Estimates from a network trained on simulations for real and hypothetical materials (not first-principles results).

formula & symmetry & system & functional & result \\
\hline
SrSn$_{6}$P$_{6}$O$_{26}$ & P4/mmm & T/K = 300 & ML-r2SCAN+U & lattice thermal conductivity κ$_{pure}$ of isotopically pure material 1.56 W/m·K \\
Ba$_{3}$Ca$_{3}$Mg$_{3}$Sb$_{2}$AsP$_{3}$ & P-1 & T/K = 300 & ML-r2SCAN+rVV10 & lattice thermal conductivity κ$_{pure}$ of isotopically pure material 1.76 W/m·K \\
Ba2TmLaO6 & P-1 & at 300 K & ML-r2SCAN & lattice thermal conductivity κ$_{pure}$ of isotopically pure material 1.35 W/m·K \\
RbPb$_{4}$LaSe$_{6}$ & I4$_{1}$/amd & temperature: 300 & ML-r2SCAN+rVV10 & κ$_{L}$ (avg., isotopically pure, 300 K, r2SCAN-BTE) 0.96 W/m·K \\
niobium iron antimonide half-Heusler & - & T/K = 300 & ML-r2SCAN+rVV10 & lattice thermal conductivity κ$_{pure}$ of isotopically pure material 34 W/m·K \\
CsNb3O8 & P21/m & at 300 K & ML-r2SCAN & lattice thermal conductivity κ$_{pure}$ of isotopically pure material 1.71 W/m·K \\
TaGaPo$_{2}$O$_{2}$ & Cm & T/K = 300 & ML-r2SCAN & lattice thermal conductivity κ$_{pure}$ of isotopically pure material 5.6 W/m·K \\
RbBiSe$_{2}$ & P6$_{3}$/mmc & - & ML-r2SCAN & κ$_{L}$ (avg., isotopically pure, 300 K, r2SCAN-BTE) 1.30 W/m·K \\
LaEuYS$_{4}$ & Pccm & T/K = 300 & ML-r2SCAN & lattice thermal conductivity κ$_{pure}$ of isotopically pure material 2.54 W/m·K \\
NaFeSnO4 & Pmc21 & at 300 K & ML-r2SCAN+U & lattice thermal conductivity κ$_{pure}$ of isotopically pure material 6.0 W/m·K \\
Sr2SnSe3 & C2/c & at 300 K & ML-r2SCAN+rVV10 & lattice thermal conductivity κ$_{pure}$ of isotopically pure material 1.37 W/m·K \\
Cs$_{4}$Sr$_{2}$MgBeSb$_{4}$ & R-3m & temperature: 300 & ML-r2SCAN+rVV10 & κ$_{L}$ (avg., isotopically pure, 300 K, r2SCAN-BTE) 0.66 W/m·K \\
NaBiTeS & F-43m & temperature: 300 & ML-r2SCAN+rVV10 & κ$_{L}$ (avg., isotopically pure, 300 K, r2SCAN-BTE) 1.10 W/m·K \\
Zn$_{2}$Bi$_{2}$O$_{2}$Se$_{3}$ & C2/m & T/K = 300 & ML-r2SCAN & lattice thermal conductivity κ$_{pure}$ of isotopically pure material 1.46 W/m·K \\
magnesium indium oxide & R3m & - & ML-r2SCAN+rVV10 & κ$_{L}$ (avg., isotopically pure, 300 K, r2SCAN-BTE) 15.4 W/m·K \\
AgSnGe$_{15}$AsS$_{19}$ & C2/c & T/K = 300 & ML-r2SCAN+rVV10 & lattice thermal conductivity κ$_{pure}$ of isotopically pure material 1.01 W/m·K \\